Estimated by a model fitted to DFT

Task: estimate the ML-estimated DFT-HSE06 result for the Mn–Sc complex (Mn_i–Sc_Ga) in monoclinic Ga2O3.
Answer: binding energy E_b ((Sc_Ga-Mn_i)^× from Sc_Ga^× + Mn_i^×, energy cost of separating the pair) 0.13 eV

Q: What does ML-predicted DFT-HSE06 give for the Ta–Si complex (Ta_B–Si_B) in c-BN?
A: The binding energy E_b (E_F = E_v + E_g/2, energy cost of separating the pair) is -0.92 eV.

Q: What does estimated DFT-HSE06 give for the vacancy–C complex (V_Y–C_O) in cubic Y2O3 [Ia-3, No. 206] (remark: shallow levels aren't counted)?
A: The (+5/+3) transition level above the valence band is 1.56 eV.

Task: estimate the ML-DFT-HSE06 result for the vacancy–S complex (V_Ge–S_O) in α-quartz GeO2 (remark: shallow levels aren't counted).
Answer: (+1/0) donor level above the valence band 2.85 eV

Q: What does ML-DFT-r2SCAN give for Si interstitial migration in zinc-blende ZnTe [F-43m, No. 216] (doubly positive)?
A: The migration barrier is 0.71 eV.

Q: What does ML-predicted DFT-r2SCAN give for Sb migration by the interstitial mechanism in Sc2O3 [Ia-3] (bixbyite, charge +1)?
A: The migration barrier is 1.22 eV.

Q: What does ML-estimated DFT-HSE06 give for the F–Cr complex (F_i–Cr_i) in zinc-blende AlAs [F-43m, No. 216] (remark: shallow levels aren't counted)?
A: The (+1/0) donor level above the valence band is 0.79 eV.

Q: What does ML-estimated DFT-HSE06 give for the K–In complex (K_i–In_Mo) in 2H-MoS2 [P63/mmc, No. 194]?
A: The binding energy E_b ((In_Mo-K_i)^× from In_Mo′ + K_i^•, energy cost of separating the pair) is 0.51 eV.

Q: What does ML-estimated DFT-HSE06 give for Fe on Ga's site next to Y on Ga's site in wurtzite GaN [P63mc] (remark: shallow levels aren't counted)?
A: The (+1/0) donor level above the valence band is 0.06 eV.

Q: What does ML-estimated DFT-HSE06 give for the Cr–Ta complex (Cr_i–Ta_Al) in alpha-Al2O3 [R-3c, No. 167] (remark: shallow levels aren't counted)?
A: The (0/-1) acceptor level above the valence band is 7.06 eV.

Task: estimate the estimated DFT-HSE06 result for Si on Ti's site next to interstitial K in anatase TiO2 [I41/amd].
Answer: binding energy E_b (Fermi level at the host's own trapped hole's level, energy cost of separating the pair) 0.09 eV

Task: estimate the estimated DFT-HSE06 result for the Na–H complex (Na_i–H_i) in HfSiO4 [I41/amd, No. 141] (remark: shallow levels aren't counted).
Answer: (0/-2) transition level below the conduction band 0.64 eV

Task: estimate the surrogate DFT-HSE06 result for the vacancy–Nb complex (V_B–Nb_B) in cubic BAs.
Answer: binding energy E_b (neutral defects, energy cost of separating the pair) 2.32 eV

Task: estimate the ML-predicted DFT-HSE06 result for the Cu–Ga complex (Cu_i–Ga_Si) in zinc-blende Si0.5Ge0.5 (ordered mixed crystal).
Answer: binding energy E_b ((Ga_Si-Cu_i)^× from Ga_Si′ + Cu_i^•, energy cost of separating the pair) 0.48 eV

Q: What does ML-DFT-HSE06 give for Sr on Zr's site next to W on Zr's site in monoclinic ZrO2 [P21/c] (remark: shallow levels aren't counted)?
A: The (+3/+2) triple donor level above the valence band is 0.27 eV.

Task: estimate the ML-predicted DFT-HSE06 result for the Ti–Li complex (Ti_Hf–Li_Hf) in monoclinic HfO2 [P21/c, No. 14].
Answer: binding energy E_b ((Li_Hf-Ti_Hf)′′′ from Li_Hf′′′ + Ti_Hf^×, energy cost of separating the pair) 0.41 eV